the Al0.375Ga0.625As/ZnS0.5625Te0.4375 interface, (001) orientation, at the in-plane lattice constant of In0.3125Al0.6875As was studied in ML-HSE06 with spin–orbit coupling (remark: this method failed a lab check), where its valence band offset E_v(Al0.375Ga0.625As) − E_v(ZnS0.5625Te0.4375) equals 0.4 eV.

Within ML-HSE06 with spin–orbit coupling, Al0.25Ga0.75Sb/In0.6875Al0.1875Ga0.125As on InAs(001) (remark: this method failed a lab check) is found to have a valence band offset E_v(Al0.25Ga0.75Sb) − E_v(In0.6875Al0.1875Ga0.125As) of 0.5 eV.

the Al0.6875Ga0.3125As/Al0.4375Ga0.5625As interface, (001) orientation, at the in-plane lattice constant of GaAs was studied in ML-HSE06 with spin–orbit coupling (remark: this method failed a lab check), where its valence band offset E_v(Al0.6875Ga0.3125As) − E_v(Al0.4375Ga0.5625As) equals -0.1 eV.

Within ML-HSE06 with spin–orbit coupling, the In0.75Ga0.25As0.4375P0.5625/In0.25Al0.625Ga0.125As0.3125Sb0.6875 interface, (001) orientation, at the in-plane lattice constant of Al0.5625Ga0.4375As (remark: this method failed a lab check) is found to have a valence band offset E_v(In0.75Ga0.25As0.4375P0.5625) − E_v(In0.25Al0.625Ga0.125As0.3125Sb0.6875) of -0.8 eV.

GaSb/In0.625Ga0.375As0.6875Sb0.3125 on InAs0.6875Sb0.3125(110) was studied in ML-HSE06 with spin–orbit coupling (remark: this method failed a lab check), where its valence band offset E_v(GaSb) − E_v(In0.625Ga0.375As0.6875Sb0.3125) equals 0.3 eV.

the In0.3125Al0.6875P/Al0.5Ga0.5As interface, (001) orientation, at the in-plane lattice constant of In0.25Al0.25Ga0.5As0.3125P0.6875 was studied in ML-HSE06 with spin–orbit coupling (remark: this method failed a lab check), where its valence band offset E_v(In0.3125Al0.6875P) − E_v(Al0.5Ga0.5As) equals -0.6 eV.

Within ML-HSE06 with spin–orbit coupling, the In0.25Al0.75N/Mg0.25Cd0.125Zn0.625O interface, (0001) orientation, at the in-plane lattice constant of GaN (remark: this method failed a lab check) is found to have a valence band offset E_v(In0.25Al0.75N) − E_v(Mg0.25Cd0.125Zn0.625O) of -0.1 eV.

Within ML-HSE06 with spin–orbit coupling, the In0.75Ga0.25As/In0.125Al0.875Sb interface, (001) orientation, at the in-plane lattice constant of In0.875Al0.125As (remark: this method failed a lab check) is found to have a valence band offset E_v(In0.75Ga0.25As) − E_v(In0.125Al0.875Sb) of -0.4 eV.